Estimates for ideal, clean interfaces

At the ML-predicted r2SCAN+rVV10 level, Fm-3m Cu(110) on P6322 BaAl2O4(0001) (remark: this method failed a lab check: work of separation) shows an interface separation energy of 1.44 J/m².
At the ML-predicted r2SCAN+rVV10 level, an Ir(110) [Fm-3m]/K3Bi(0001) [P63/mmc] stack (remark: this method failed a lab check: work of separation) shows an interface separation energy of 1.5 J/m².
According to ML-predicted r2SCAN+rVV10, a ZrB2(0001) [P6/mmm]/TiIr3(111) [Pm-3m] stack has an interface separation energy of 5.95 J/m².
According to ML-predicted r2SCAN+rVV10, a Ta5B6(010) [Cmmm]/TiH2(101) [I4/mmm] stack has an interface separation energy of 3.48 J/m².
According to ML-predicted r2SCAN+rVV10, an IrO2(101) [P42/mnm]/Ta3AlC2(0001) [P63/mmc] stack has an interface separation energy of 5.66 J/m².
At the ML-predicted r2SCAN+rVV10 level, P4/mmm BaNb4O6(001) on P-43m Cu3TaTe4(100) (remark: this method failed a lab check: work of separation) shows an interface separation energy of 1 J/m².
According to ML-predicted r2SCAN+rVV10, I-42d CuGaS2(101) on P42/mnm SnO2(100) has an interface separation energy of 1.11 J/m².
According to ML-predicted r2SCAN+rVV10, a Mg(0001) [P63/mmc]/Ti3Al(0001) [P63/mmc] stack has an interface separation energy of 2.36 J/m².
According to ML-predicted r2SCAN+rVV10, a CdP2(100) [Pna21]/CaTiO3(100) [Pnma] stack has an interface separation energy of 0.82 J/m².
According to ML-predicted r2SCAN+rVV10, Fd-3m SrPd2(111) on P63/mmc Sr(0001) has an interface separation energy of 1.53 J/m².
At the ML-predicted r2SCAN+rVV10 level, a PtAl(111) [P213]/PtSn2(111) [Fm-3m] stack shows an interface separation energy of 2.32 J/m².
At the ML-predicted r2SCAN+rVV10 level, a TmAu(110) [Pm-3m]/Ti2AlN(0001) [P63/mmc] stack shows an interface separation energy of 3.23 J/m².
According to ML-predicted r2SCAN+rVV10, the CaF2(110) (fluorite structure)–Cu(111) interface (remark: this method failed a lab check: a work of adhesion's change between two substrates) has a work of interfacial separation per unit area of 0.52 J/m².
According to ML-predicted r2SCAN+rVV10, a TaSb2(20-1) [C2/m]/MoB2(01-12) [R-3m] stack has an interface separation energy of 2.02 J/m².
At the ML-predicted r2SCAN+rVV10 level, Pa-3 PtAs2(110) on R-3c ScBO3(10-11) shows an interface separation energy of 0.42 J/m².
At the ML-predicted r2SCAN+rVV10 level, a LaZn5(10-10) [P6/mmm]/Mo2GaC(0001) [P63/mmc] stack shows an interface separation energy of 3.8 J/m².
At the ML-predicted r2SCAN+rVV10 level, a HfO2(111) [Fm-3m]/CsAgO(110) [I4/m] stack shows an interface separation energy of 0.43 J/m².
According to ML-predicted r2SCAN+rVV10, F-43m ZnS(100) on Pna21 CdP2(100) has an interface separation energy of 1.02 J/m².
According to ML-predicted r2SCAN+rVV10, a TiIr3(111) [Pm-3m]/NbN(10-10) [P-6m2] stack has an interface separation energy of 3.06 J/m².
According to ML-predicted r2SCAN+rVV10, a V(100) [Im-3m]/Li2AgSb(100) [F-43m] stack (remark: this method failed a lab check: work of separation) has an interface separation energy of 1.98 J/m².
At the ML-predicted r2SCAN+rVV10 level, a TbTe(100) [Fm-3m]/TiSi2(001) [Cmcm] stack shows an interface separation energy of 1.24 J/m².
At the ML-predicted r2SCAN+rVV10 level, a Rb2Se(111) [Fm-3m]/ScAlN2(100) [Pmc21] [wurtzite (11-20)] stack shows an interface separation energy of 0.52 J/m².
According to ML-predicted r2SCAN+rVV10, P4/nmm ThOSe(001) on I4/mmm K2MgH4(001) has an interface separation energy of 0.31 J/m².
At the ML-predicted r2SCAN+rVV10 level, a Nb3Si2(111) [P4/mbm]/ErMg(100) [Pm-3m] stack shows an interface separation energy of 2.99 J/m².
At the ML-predicted r2SCAN+rVV10 level, I41/amd MoB(001) on Fm-3m YSb(100) shows an interface separation energy of 2.08 J/m².
According to ML-predicted r2SCAN+rVV10, P63/mmc Re(0001) on Pmc21 ScAlN2(110) [wurtzite (10-10)] (remark: this method failed a lab check: work of separation) has an interface separation energy of 2.55 J/m².
According to ML-predicted r2SCAN+rVV10, a Co(10-10) [P63/mmc]/CuAlSe2(110) [I-42d] stack (remark: this method failed a lab check: work of separation) has an interface separation energy of 1.67 J/m².
According to ML-predicted r2SCAN+rVV10, Al3Sc(111) on ZnO(11−20) (wurtzite structure) (remark: this method failed a lab check: a work of adhesion's change between two substrates) has a work of interfacial separation per unit area of 1.97 J/m².
At the ML-predicted r2SCAN+rVV10 level, a Ni3Sn4(100) [C2/m]/YNi2(100) [Fd-3m] stack shows an interface separation energy of 3.13 J/m².
According to ML-predicted r2SCAN+rVV10, Pm-3m ZrIr3(100) on I4/m Ba2CaWO6(110) (remark: this method failed a lab check: work of separation) has an interface separation energy of 1.66 J/m².
At the ML-predicted r2SCAN+rVV10 level, an YSe(100) [Fm-3m]/Co2MnSn(100) [Fm-3m] stack shows an interface separation energy of 2.69 J/m².
According to ML-predicted r2SCAN+rVV10, an AuBr(001) [P42/ncm]/Ca4Sb2O(001) [I4/mmm] stack has an interface separation energy of 0.32 J/m².